# Machine-learning estimates for materials that may not exist (not simulated directly)

Calculations on P-62m CaAgP(10-10) on P21/c TaON(111) with ML-r2SCAN+rVV10 (remark: this method failed a lab check) yield an interfacial work of separation of 1.47 J/m2.

Calculations on Pb(100)/CaS(100) with ML-r2SCAN+rVV10 (remark: this method failed a lab check) yield an interfacial work of separation of 0.46 J/m2.

Calculations on Fm-3m ScS(100) on Fm-3m HoN(100) with ML-r2SCAN+rVV10 (remark: this method failed a lab check) yield an interfacial work of separation of 0.85 J/m2.

With ML-r2SCAN+rVV10, we obtain for As$_{2}$Te$_{3}$(001)/InGaSb$_{2}$(100) [zincblende (110)] (remark: this method failed a lab check) an interfacial work of separation of 0.38 J/m2.

Calculations on Fm-3m TiC(100) on C2/m Ga2O3(100) with ML-r2SCAN+rVV10 (remark: this method failed a lab check) yield an interfacial work of separation of 1.43 J/m2.

Calculations on TeO$_{2}$(110)/LuNbO$_{4}$(110), fit 3 with ML-r2SCAN+rVV10 (remark: this method failed a lab check) yield an interfacial work of separation of 1.32 J/m2.

With ML-r2SCAN+rVV10, we obtain for P4/mmm CuAu(001) on P213 RhSi(100) (remark: this method failed a lab check) an interfacial work of separation of 3.29 J/m2.

With ML-r2SCAN+rVV10, we obtain for TiS$_{2}$(0001)/WC(10$\bar{1}$0) (remark: this method failed a lab check) an interfacial work of separation of 0.53 J/m2.

With ML-r2SCAN+rVV10, we obtain for WO$_{3}$(001)/ScAuSn(110) (remark: this method failed a lab check) an interfacial work of separation of 1.67 J/m2.

With ML-r2SCAN+rVV10, we obtain for RbLaO$_{2}$(0001)/BiAlO$_{3}$(11$\bar{2}$0) (remark: this method failed a lab check) an interfacial work of separation of 0.57 J/m2.

Calculations on Fm-3m BaF2(111) on Im-3m Cr(111) with ML-r2SCAN+rVV10 (remark: this method failed a lab check) yield an interfacial work of separation of 1.02 J/m2.

Calculations on AlB2-type YSi$_{2}$(11$\bar{2}$0)/WSe$_{2}$(0001) with ML-r2SCAN+rVV10 (remark: this method failed a lab check) yield an interfacial work of separation of 0.43 J/m2.